Machine-learning estimates, not calculations

formula; theory; remark; result
Ca(001)/Sn-ended Zr₂SnC(0001); surrogate r2SCAN+rVV10; this method has passed no lab check, and failed one on pairs that react; interface separation energy 2.3 J m-2
perovskite NdRhO₃(100)/monoclinic Zn₂V₂O₇(111) interface; surrogate r2SCAN+rVV10; -; work of separation per unit area 2.05 J m-2